Machine-learning estimates, not calculations

{"compound": "R-3c ScBO3(10-11) on R-3c Ga2O3(01-12)", "method": "estimated r2SCAN+rVV10", "work per unit area to separate the interface into two free surfaces [J/m²]": 1.3}
{"compound": "film of chalcopyrite MgGeAs2(100) on tetragonal BaTiO3(110)", "method": "estimated r2SCAN+rVV10", "work per unit area to separate the interface into two free surfaces [J/m²]": 1.1}
{"compound": "film of tetragonal Ti4O5(100) on MAX-phase Ti2GaN(0001)", "method": "estimated r2SCAN+rVV10", "work per unit area to separate the interface into two free surfaces [J/m²]": 3.2}
{"compound": "Fm-3m LaSe(100) on P63/mmc Pt2B(10-10)", "method": "estimated r2SCAN+rVV10", "work per unit area to separate the interface into two free surfaces [J/m²]": 2.6}
{"compound": "film of orthorhombic perovskite SrRuO3(010) on cubic LaRh2(110)", "method": "estimated r2SCAN+rVV10", "work per unit area to separate the interface into two free surfaces [J/m²]": 3.2}
{"compound": "film of tetragonal Ta4N5(001) on orthorhombic Ba2ZnAs2(010)", "method": "estimated r2SCAN+rVV10", "remark": "this method failed a lab check: work of separation", "work per unit area to separate the interface into two free surfaces [J/m²]": 1.4}
{"compound": "film of rutile-type RuO2(100) on tetragonal TaP(001)", "method": "estimated r2SCAN+rVV10", "work per unit area to separate the interface into two free surfaces [J/m²]": 4.8}
{"compound": "Fm-3m GdSb(100) on Fd-3m LuIr2(110)", "method": "estimated r2SCAN+rVV10", "work per unit area to separate the interface into two free surfaces [J/m²]": 2.9}
{"compound": "film of hexagonal Zr5Si3(0001) on orthorhombic SrGa2Te4(010)", "method": "estimated r2SCAN+rVV10", "remark": "this method failed a lab check: work of separation", "work per unit area to separate the interface into two free surfaces [J/m²]": 1.7}
{"compound": "P63/mmc Ta2GaC(0001) on Cmce P(010)", "method": "estimated r2SCAN+rVV10", "remark": "this method failed a lab check: work of separation", "work per unit area to separate the interface into two free surfaces [J/m²]": 2.9}
{"compound": "film of orthorhombic CrB(111) on rhombohedral RbHoSe2(10-11)", "method": "estimated r2SCAN+rVV10", "remark": "this method failed a lab check: work of separation", "work per unit area to separate the interface into two free surfaces [J/m²]": 0.9}
{"compound": "film of cubic AcH2(110) on tetragonal Hf3Si2(110)", "method": "estimated r2SCAN+rVV10", "work per unit area to separate the interface into two free surfaces [J/m²]": 1.9}
{"compound": "film of C49 HfGe2(010) on rhombohedral RbSmO2(10-14)", "method": "estimated r2SCAN+rVV10", "remark": "this method failed a lab check: work of separation", "work per unit area to separate the interface into two free surfaces [J/m²]": 1.6}
{"compound": "film of hexagonal Ti2GaC(10-10) on cubic TiIr3(110)", "method": "estimated r2SCAN+rVV10", "work per unit area to separate the interface into two free surfaces [J/m²]": 3.4}
{"compound": "film of orthorhombic AlGaN2(110) [wurtzite (10-10)] on hexagonal Ba4Ta2O9(0001)", "method": "estimated r2SCAN+rVV10", "work per unit area to separate the interface into two free surfaces [J/m²]": 1.4}
{"compound": "film of orthorhombic ScGe2(010) on orthorhombic TiSi(001)", "method": "estimated r2SCAN+rVV10", "work per unit area to separate the interface into two free surfaces [J/m²]": 2.4}
{"compound": "Pt3Sn(111) on Al2O3(100) (β-gallia structure)", "method": "estimated r2SCAN+rVV10", "remark": "this method failed a lab check: a work of adhesion's change between two substrates", "reversible work per unit area to separate the interface into two free surfaces [J/m²]": 0.6}
{"compound": "Imm2 Cu2GeTe3(101) on R-3m Ba3Nb2O8(0001)", "method": "estimated r2SCAN+rVV10", "remark": "this method failed a lab check: work of separation", "work per unit area to separate the interface into two free surfaces [J/m²]": 0.4}
{"compound": "film of tetragonal MoO2(100) on full-Heusler Co2FeAl(100)", "method": "estimated r2SCAN+rVV10", "work per unit area to separate the interface into two free surfaces [J/m²]": 2.1}
{"compound": "film of t-HfO2(100) on tetragonal Cu2WS4(001)", "method": "estimated r2SCAN+rVV10", "work per unit area to separate the interface into two free surfaces [J/m²]": 0.4}
{"compound": "film of body-centered cubic Ra(110) on orthorhombic Ir2Si(001)", "method": "estimated r2SCAN+rVV10", "work per unit area to separate the interface into two free surfaces [J/m²]": 2.6}
{"compound": "film of chalcopyrite-type CuPN2(101) on tetragonal Ca4As2O(001)", "method": "estimated r2SCAN+rVV10", "work per unit area to separate the interface into two free surfaces [J/m²]": 2.2}
{"compound": "film of rhombohedral LiRhO2(10-14) on tetragonal CdGeAs2(100)", "method": "estimated r2SCAN+rVV10", "work per unit area to separate the interface into two free surfaces [J/m²]": 1.3}
{"compound": "film of hexagonal C(0001) on cubic LaPd3(111)", "method": "estimated r2SCAN+rVV10", "work per unit area to separate the interface into two free surfaces [J/m²]": 0.8}
{"compound": "film of tetragonal Cu2HgSiTe4(001) on cubic CaTe(100)", "method": "estimated r2SCAN+rVV10", "work per unit area to separate the interface into two free surfaces [J/m²]": 0.6}
{"compound": "Fm-3m ThGe(100) on I-4 Ni3P(110)", "method": "estimated r2SCAN+rVV10", "work per unit area to separate the interface into two free surfaces [J/m²]": 2.6}
{"compound": "film of monoclinic MoO2(100) on orthorhombic SrCaGe(001)", "method": "estimated r2SCAN+rVV10", "remark": "this method failed a lab check: work of separation", "work per unit area to separate the interface into two free surfaces [J/m²]": 1.2}
{"compound": "film of pyrochlore-type La2Zr2O7(110) on tetragonal Si3Ge(112) [diamond structure (110)]", "method": "estimated r2SCAN+rVV10", "work per unit area to separate the interface into two free surfaces [J/m²]": 1.3}
{"compound": "film of C49 ZrSi2(021) on CsCl-type YAg(110)", "method": "estimated r2SCAN+rVV10", "work per unit area to separate the interface into two free surfaces [J/m²]": 2.5}
{"compound": "Mg(0001)/TiO2(101) (anatase structure)", "method": "estimated r2SCAN+rVV10", "remark": "this method failed a lab check: a work of adhesion's change between two substrates", "reversible work per unit area to separate the interface into two free surfaces [J/m²]": 1.1}
{"compound": "Os(0001)/V-terminated V3Si(111) (A15 structure)", "method": "estimated r2SCAN+rVV10", "remark": "this method has passed no lab check, and failed one on pairs that react", "reversible work per unit area to separate the interface into two free surfaces [J/m²]": 5.3}
{"compound": "Fe(110)/Sr-terminated SrZrO3(101) (orthorhombic perovskite structure)", "method": "estimated r2SCAN+rVV10", "remark": "this method failed a lab check: a work of adhesion's change between two substrates", "reversible work per unit area to separate the interface into two free surfaces [J/m²]": 1.1}